Calculated results with some random noise added

| crystal | case | functional | remark | result |
|---|---|---|---|---|
| α-quartz silica | Hf_Si-C_O associate | approximate HSE06 | C_O–Hf_Si(+1) may not be converged; the host may rearrange around C_O–Hf_Si(+1) | trap level E_t − E_v (+/0) 2.9 eV |
| gallium nitride | Be_Ga-Al_Ga associate | approximate HSE06 | - | acceptor ionization energy (0/−) 0.45 eV |
| monoclinic hafnium oxide | Ca_Hf-C_O associate | approximate HSE06 | - | trap level E_t − E_v (−/3−) 4.22 eV |
| hexagonal germanium dioxide | P_Ge-F_O associate | approximate HSE06 | F_O–P_Ge(0) has rearranged away from the named sites | trap level E_t − E_v (2+/0) 3.9 eV |
| 2H-molybdenum disulfide | Re_Mo-F_S associate | approximate HSE06 | - | trap depth E_c − E_t (0/−) 0.31 eV |